Estimates for ideal, clean interfaces

| Compound | Functional | Remark | Work of separation [J m⁻²] |
|---|---|---|---|
| BN(110) (zinc blende structure)/Ni(001) interface | surrogate r2SCAN+rVV10 | this method failed its lab check | 2.33 |
| F-43m SiGe(110) on Pnma Ca3SiO(100) | surrogate r2SCAN+rVV10 | - | 1.61 |
| Zr3Si(100) (P42/n)/ZrC(100) (Fm-3m) interface | surrogate r2SCAN+rVV10 | - | 2.71 |
| WC(10-11) (P-6m2)/ZnO(0001)A (P63mc) interface | surrogate r2SCAN+rVV10 | this method failed a lab check: work of separation | 3.39 |
| TaIr3(100) (Pm-3m)/ZrN(100) (Fm-3m) interface | surrogate r2SCAN+rVV10 | - | 3.62 |
| CuAu3(111) (Pm-3m)/GdScO3(110) (Pnma) interface | surrogate r2SCAN+rVV10 | this method failed a lab check: work of separation | 1.08 |
| Pd2Si(11−21) (Fe2P structure)/Rh(001) interface | surrogate r2SCAN+rVV10 | this method has passed no lab check, and failed one on pairs that react | 4.01 |
| P-3m1 Ta2C(0001) on R-3 BaSnF6(10-10) | surrogate r2SCAN+rVV10 | this method failed a lab check: work of separation | 1.74 |
| I41/amd NbBO4(100) on I-42d CuGaSe2(101) | surrogate r2SCAN+rVV10 | - | 0.41 |
| WN(10-10) (P-6m2)/ScGe(001) (Cmcm) interface | surrogate r2SCAN+rVV10 | - | 1.65 |
| Pm-3m VTc(110) on P3121 GeO2(10-11) | surrogate r2SCAN+rVV10 | this method failed a lab check: work of separation | 2.86 |
| Au(111) (Fm-3m)/Ti3O(10-10) (P-31c) interface | surrogate r2SCAN+rVV10 | - | 3.44 |
| CdS(110) (F-43m)/KMgF3(100) (Pm-3m) interface | surrogate r2SCAN+rVV10 | - | 0.45 |
| Im-3m Nb(110) on Pm-3m Ba3SnO(100) | surrogate r2SCAN+rVV10 | - | 1.79 |
| P-3m1 MgBe2N2(0001) on P-3m1 SrMg2As2(0001) | surrogate r2SCAN+rVV10 | - | 0.57 |
| Im-3m Li(110) on P63/mmc AgAlO2(10-10) | surrogate r2SCAN+rVV10 | this method failed a lab check: work of separation | 1.87 |
| Pnma Co2Si(001) on P63/mmc Nd(0001) | surrogate r2SCAN+rVV10 | - | 3.46 |
| Ga2O3(100) (C2/m)/Ba2In2O5(100) (Ima2) interface | surrogate r2SCAN+rVV10 | - | 1.28 |
| TiAl(001) (P4/mmm)/BaHCl(001) (P4/nmm) interface | surrogate r2SCAN+rVV10 | this method failed a lab check: work of separation | 0.71 |
| Si3N4(10−10) (β-silicon nitride structure)/CuPd(110) interface | surrogate r2SCAN+rVV10 | this method failed its lab check | 2.31 |
| Ir4Si5(001) (P21/m)/ZrH2(101) (I4/mmm) interface | surrogate r2SCAN+rVV10 | - | 3.27 |
| Cr5B3(112) (I4/mcm)/TaAs(101) (I41md) interface | surrogate r2SCAN+rVV10 | - | 3.97 |
| P63/mcm Ti5Si3(10-10) on Fd-3m LiZn(110) | surrogate r2SCAN+rVV10 | - | 2.7 |
| Fm-3m TaN(100) on R-3m Sb(01-15) | surrogate r2SCAN+rVV10 | - | 1.17 |
| TaB2(10-12) (P6/mmm)/SnTe(110) (Fm-3m) interface | surrogate r2SCAN+rVV10 | this method failed a lab check: work of separation | 1.72 |
| CoAl2O4(100) (Fd-3m)/KF(100) (Fm-3m) interface | surrogate r2SCAN+rVV10 | - | 0.97 |
| MoO2(100) (P21/c)/FePt(100) (P4/mmm) interface | surrogate r2SCAN+rVV10 | - | 2.26 |
| Pm-3n V3Sb(110) on Fm-3m Co2FeAl(110) | surrogate r2SCAN+rVV10 | - | 4.93 |
| PrHg(100) (Pm-3m)/TiAl(110) (P4/mmm) interface | surrogate r2SCAN+rVV10 | - | 2.43 |
| P6/mmm YCu5(0001) on Pnna SnWO4(010) | surrogate r2SCAN+rVV10 | this method failed a lab check: work of separation | 1.35 |
| TiN(100) (Fm-3m)/Ca2Si(100) (Pnma) interface | surrogate r2SCAN+rVV10 | this method failed a lab check: work of separation | 0.73 |
| Na(100) (Im-3m)/YCu5(0001) (P6/mmm) interface | surrogate r2SCAN+rVV10 | - | 1.36 |